Estimated by a model fitted to DFT

Compound  Symmetry  System  Method  Result
ZnS  -  Cl interstitial in the +3 charge state, zinc-blende  estimated r2SCAN  energy barrier for diffusion (excluding formation) 1.26 eV
Ta  Im-3m  diffusing F interstitials, bcc  ML-estimated r2SCAN  migration enthalpy 0.87 eV